| Compound | Symmetry | Theory | Predicted energy gap [eV] |
|---|---|---|---|
| Cs$_{2}$Zn$_{3}$Te$_{2}$S$_{2}$ | Ima2, No. 46 | ML-DD-r2SCANH with spin-orbit coupling | 3.4 |
| CdMgGe$_{2}$P$_{4}$ | P2$_{1}$2$_{1}$2, No. 18 | ML-hybrid DFT (HSE06) | 2.0 |
| Na$_{2}$Mn$_{2}$Br$_{7}$ | C2/m, No. 12 | ML-hybrid DFT (HSE06) | 0.0 |
| Ca$_{2}$BeP$_{2}$ | Cmc2$_{1}$, No. 36 | ML-HSE06 with spin-orbit coupling | 1.3 |
| Ca8BiAs5 | I-4 | ML-hybrid DFT (HSE06) | 0.0 |
| CoPdPt4 | P4/mmm | ML-hybrid DFT (HSE06) | 0.0 |
| orthorhombic O₃H₃AgN₂ | Pbca, no. 61 | ML-hybrid DFT (HSE06) | 3.7 |
| AgSrGaSe3 | C2221 | ML-GW (G0W0@r2SCAN) | 2.1 |
| CoInAlO$_{4}$ | P2/m, No. 10 | ML-hybrid DFT (HSE06) | 2.8 |
| Rb$_{2}$CuI$_{3}$ | Pnnm, No. 58 | ML-hybrid DFT (HSE06) | 3.6 |
| Ag$_{8}$SnGePb$_{2}$Br$_{16}$ | P2$_{1}$2$_{1}$2$_{1}$, No. 19 | ML-hybrid DFT (HSE06) | 2.9 |
| Ti$_{3}$Ru$_{2}$PtSe$_{10}$ | P1, No. 1 | ML-G0W0 with spin-orbit coupling | 0.6 |